Surrogate-model predictions

estimated r2SCAN+rVV10 gives cubic LaPt₂(111) covered by orthorhombic chrome carbide (001) a work of separation of 3.12 J/m². estimated r2SCAN+rVV10 gives P42/mnm RuO2(110) on I4/mmm WSi2(001) a work of separation of 3.56 J/m². estimated r2SCAN+rVV10 predicts that anti-ThCr2Si2-type Gd₂BiO₂(001) covered by orthorhombic Pd₃Te₂(010) has a work of separation of 2.67 J/m². estimated r2SCAN+rVV10 gives P63/mmc Ta4AlC3(0001) on R-3m AgScO2(0001) (remark: this method failed a lab check: work of separation) a work of separation of 2.46 J/m². estimated r2SCAN+rVV10 predicts that P63/mmc Cr2AlC(0001) on P-31c Ti6O(10-10) has a work of separation of 4.55 J/m². estimated r2SCAN+rVV10 predicts that trigonal nickel ditelluride (0001) covered by hexagonal niobium nitride (101̄0) has a work of separation of 0.49 J/m². estimated r2SCAN+rVV10 predicts that Ca(001) on WO2(100) (tugarinovite structure) (remark: this method has passed no lab check, and failed one on pairs that react) has a work of separation of 2.15 J/m². estimated r2SCAN+rVV10 predicts that P4/mmm CuAu(101) on Cmcm NbB(001) has a work of separation of 3.46 J/m². estimated r2SCAN+rVV10 gives Fm-3m Al(100) on F-43m ScNiBi(110) (remark: this method failed a lab check: work of separation) a work of separation of 1.88 J/m². estimated r2SCAN+rVV10 gives monoclinic tantalum diantimonide (101̄) covered by tetragonal dimolybdenum boride (101) a work of separation of 2.7 J/m². estimated r2SCAN+rVV10 gives α-Pt₂Si(101) covered by hexagonal tungsten carbide (112̄0) a work of separation of 3.37 J/m². estimated r2SCAN+rVV10 gives cubic Laves phase YPt₂(100) covered by orthorhombic perovskite SRO(010) a work of separation of 4.71 J/m². estimated r2SCAN+rVV10 gives beryllium(0001)/Ti-terminated 312 MAX-type titanium aluminum carbide 312 (0001) (remark: this method has passed no lab check, and failed one on pairs that react) a work of separation of 4.28 J/m². estimated r2SCAN+rVV10 gives P-4m2 InGaP2(100) [zincblende (110)] on I4/mmm Dy2O2Te(103) a work of separation of 0.76 J/m². estimated r2SCAN+rVV10 gives cubic niobium carbide (100) covered by orthorhombic titanium monosilicide (210) a work of separation of 1.92 J/m². estimated r2SCAN+rVV10 gives P-3m1 Ni2In3(10-10) on Fd-3m LaRh2(110) a work of separation of 2.92 J/m². estimated r2SCAN+rVV10 gives cubic strontium titanate (110) covered by rutile ruthenium dioxide (100) (remark: this method failed a lab check: work of separation) a work of separation of 1.87 J/m². estimated r2SCAN+rVV10 gives orthorhombic cobalt digermanide (201) covered by hexagonal Nb₄AlC₃(0001) a work of separation of 4.17 J/m². estimated r2SCAN+rVV10 predicts that Im-3m Nb(110) on Pm-3m NbIr3(111) has a work of separation of 5.26 J/m². estimated r2SCAN+rVV10 gives palladium(001)/ζ-Fe2N-type divanadium carbide (110) (remark: this method has passed no lab check, and failed one on pairs that react) a work of separation of 4.56 J/m². estimated r2SCAN+rVV10 predicts that orthorhombic titanium digermanide (010) covered by trigonal discandium carbide (101̄0) has a work of separation of 2.63 J/m². estimated r2SCAN+rVV10 gives orthorhombic lead zirconate (100) covered by cubic ZrRh₃(100) (remark: this method failed a lab check: work of separation) a work of separation of 1.43 J/m². estimated r2SCAN+rVV10 predicts that rhombohedral Bi₂Te₂S(0001) covered by trigonal Ho₂O₂Se(0001) has a work of separation of 0.27 J/m². estimated r2SCAN+rVV10 predicts that bismuth(0001)/K-terminated cubic perovskite-type potassium magnesium fluoride (001) (remark: this method failed a lab check: a work of adhesion's change between two substrates) has a work of separation of 0.18 J/m².